Estimates for ideal, clean interfaces

P63/mmc InGaO3(10-12) on R-3m AgScO2(01-12) was studied in ML-predicted r2SCAN+rVV10, where its work per unit area to separate the interface into two free surfaces equals 1.9 J m⁻².

a film of Co2MnSn(100) [Fm-3m] on PtAs2(100) [Pa-3] was studied in ML-predicted r2SCAN+rVV10 (remark: this method failed a lab check: work of separation), where its work per unit area to separate the interface into two free surfaces equals 3.2 J m⁻².

a film of Nb3Te(100) [Pm-3n] on CaHBr(001) [P4/nmm] was studied in ML-predicted r2SCAN+rVV10 (remark: this method failed a lab check: work of separation), where its work per unit area to separate the interface into two free surfaces equals 0.4 J m⁻².

Within ML-predicted r2SCAN+rVV10, a film of CuScS2(11-20) [P3m1] on Na3OCl(100) [Pm-3m] is found to have a work per unit area to separate the interface into two free surfaces of 1.8 J m⁻².

Within ML-predicted r2SCAN+rVV10, a film of Sb2Te2Se(0001) [R-3m] on La2O2S(0001) [P-3m1] is found to have a work per unit area to separate the interface into two free surfaces of 0.4 J m⁻².

a film of SrTl(100) [Pm-3m] on RbHoSe2(10-11) [R-3m] was studied in ML-predicted r2SCAN+rVV10 (remark: this method failed a lab check: work of separation), where its work per unit area to separate the interface into two free surfaces equals 0.9 J m⁻².

Within ML-predicted r2SCAN+rVV10, a film of Cu2GeTe3(010) [Imm2] on ThSe2(101) [Pnma] (remark: this method failed a lab check: work of separation) is found to have a work per unit area to separate the interface into two free surfaces of 0.5 J m⁻².

a film of MoGe2(100) [Pnma] on Li(110) [Im-3m] was studied in ML-predicted r2SCAN+rVV10, where its work per unit area to separate the interface into two free surfaces equals 2.1 J m⁻².

the Ba(110)/zinc blende-structured BN(110) interface was studied in ML-predicted r2SCAN+rVV10 (remark: this method failed its lab check), where its reversible work per unit area to separate the interface into two free surfaces equals 1.3 J m⁻².

a film of Fe(110) [Im-3m] on TaTe4(100) [P4/mcc] was studied in ML-predicted r2SCAN+rVV10, where its work per unit area to separate the interface into two free surfaces equals 1.4 J m⁻².

Within ML-predicted r2SCAN+rVV10, Pmmn RuB2(110) on C2/m Pt3Si(10-1) is found to have a work per unit area to separate the interface into two free surfaces of 3.6 J m⁻².

Within ML-predicted r2SCAN+rVV10, a film of NbIr3(111) [Pm-3m] on GdGaO3(110) [Pnma] (remark: this method failed a lab check: work of separation) is found to have a work per unit area to separate the interface into two free surfaces of 2.3 J m⁻².

Within ML-predicted r2SCAN+rVV10, a film of Bi(0001) [R-3m] on Ru5Si3(010) [Pbam] is found to have a work per unit area to separate the interface into two free surfaces of 1.7 J m⁻².

Within ML-predicted r2SCAN+rVV10, a film of FeNi3(100) [Pm-3m] on Mo5Si3(100) [I4/mcm] is found to have a work per unit area to separate the interface into two free surfaces of 5.1 J m⁻².

Within ML-predicted r2SCAN+rVV10, a film of NdSe(100) [Fm-3m] on BN(0001) [P6_3/mmc] (remark: this method failed a lab check: work of separation) is found to have a work per unit area to separate the interface into two free surfaces of 0.4 J m⁻².

a film of PtGe2(010) [Pnnm] on Ti2Se(010) [Pnnm] was studied in ML-predicted r2SCAN+rVV10, where its work per unit area to separate the interface into two free surfaces equals 2.3 J m⁻².

Within ML-predicted r2SCAN+rVV10, Pnma Pt3Ge2(100) on C2/c ZrMo2O8(20-1) (remark: this method failed a lab check: work of separation) is found to have a work per unit area to separate the interface into two free surfaces of 0.9 J m⁻².

a film of ThSe(100) [Fm-3m] on Zr3AlN(021) [Cmcm] was studied in ML-predicted r2SCAN+rVV10, where its work per unit area to separate the interface into two free surfaces equals 1.9 J m⁻².

Within ML-predicted r2SCAN+rVV10, Pm-3m Sc3InN(100) on P4/mmm NbRu(101) is found to have a work per unit area to separate the interface into two free surfaces of 3.7 J m⁻².

a film of NiSi(111) [Pnma] on NiSb(10-11) [P6_3/mmc] was studied in ML-predicted r2SCAN+rVV10, where its work per unit area to separate the interface into two free surfaces equals 3.1 J m⁻².

a film of ZrSi2(010) [Cmcm] on Mo2B(101) [I4/mcm] was studied in ML-predicted r2SCAN+rVV10, where its work per unit area to separate the interface into two free surfaces equals 4.8 J m⁻².

Within ML-predicted r2SCAN+rVV10, a film of Au(100) [Fm-3m] on Cu2CdGeTe4(110) [I-42m] (remark: this method failed a lab check: work of separation) is found to have a work per unit area to separate the interface into two free surfaces of 1.4 J m⁻².

Within ML-predicted r2SCAN+rVV10, a film of TiSe2(0001) [P-3m1] on CoSi2(111) [Fm-3m] is found to have a work per unit area to separate the interface into two free surfaces of 0.6 J m⁻².

Within ML-predicted r2SCAN+rVV10, a film of Ni(100) [Fm-3m] on Cu2CdGeSe4(001) [I-42m] (remark: this method failed a lab check: work of separation) is found to have a work per unit area to separate the interface into two free surfaces of 2.3 J m⁻².